| crystal | symmetry | case | theory | average surface stress (fxx + fyy)/2 (positive in tension) [N/m] |
|---|---|---|---|---|
| Ba₃Sr₃Bi₃O₂ | No. 65 | (110) facet | ML-r²SCAN+rVV10 | 0.26 |
| CoSb₄ | No. 15 | (110) facet | ML-r²SCAN | 0.30 |
| alpha-bismuth tetratitanate | - | (100) facet | ML-r²SCAN | 0.55 |
| Co₃Sb₂S₂ | No. 166 | (0001) facet | ML-r²SCAN | 1.45 |
| Cu₅Si₃ | No. 65 | (110) facet | ML-r²SCAN | 2.05 |
| Ca₁₅V₂Sn₅Sb₂O₃₀ | No. 5 | (20-3) facet | ML-r²SCAN+U | 0.54 |
| ZnBiO₂Br | No. 63 | (130) facet | ML-r²SCAN | 0.43 |
| Ba₈PtO₂ | No. 12 | (001) facet | ML-r²SCAN+rVV10 | -0.07 |
| BaPdAuBi2 | P4/nmm | (100) surface | ML-r²SCAN | 1.10 |
| ZrAg₂ | No. 227 | (111) facet | ML-r²SCAN | 1.21 |
| MgSc₅O₆ | No. 12 | (100) facet | ML-r²SCAN | 1.41 |
| KBaNbMoO₆ | No. 98 | (110) facet | ML-r²SCAN | -0.01 |
| ThV₁₈Ni₂Sn₅Pt₃ | No. 216 | (211) facet | ML-r²SCAN | 1.47 |
| Zr₃TlC | No. 63 | (010) facet | ML-r²SCAN | 1.83 |
| Ca₂F₃Br | No. 164 | (10-10) facet | ML-r²SCAN | 0.05 |
| Sr₂WO₅ | No. 12 | (11-1) facet | ML-r²SCAN | 0.23 |
| CaIr₂GaSi | No. 129 | (112) facet | ML-r²SCAN | 1.60 |
| Co5Ge2 | Ibam | (010) surface | ML-r²SCAN | 2.56 |
| BaSnB2O5 | P21/c | (010) surface | ML-r²SCAN+U | -0.02 |
| NiZr₂S₄ | No. 227 | (111) facet | ML-r²SCAN | -0.74 |
| RhLi₃ | No. 221 | (111) facet | ML-r²SCAN | 0.87 |
| YZr2In | P4/mmm | (111) surface | ML-r²SCAN | 1.25 |
| Sc₂Nb₂PtS₁₁ | No. 123 | (110) facet | ML-r²SCAN+rVV10 | 0.30 |
| AuIr₃ | No. 221 | (110) facet | ML-r²SCAN | 2.89 |
| ThFeAl₂ | No. 139 | (101) facet | ML-r²SCAN | 1.35 |
| V₂Al₅Co₅ | No. 63 | (111) facet | ML-r²SCAN | 1.81 |
| VB₄O₇ | No. 63 | (130) facet | ML-r²SCAN | 2.44 |
| BaCdAl | No. 12 | (010) facet | ML-r²SCAN | 0.39 |
| Sn3O4 | P21/c | (100) surface | ML-r²SCAN+rVV10 | -0.05 |
| Ba₂GdBr₇ | No. 14 | (010) facet | ML-r²SCAN+rVV10 | 0.31 |
| SnO2 | P-1 | (001) surface | ML-r²SCAN | 0.95 |
| BaSrAs | No. 160 | (01-12) facet | ML-r²SCAN | 0.19 |